formula & functional & density [g/cm³] \\
\hline
amorphous Sb52Ti32Y16 oxynitride with 25% N & an ML model of a learned potential & 5.06 \\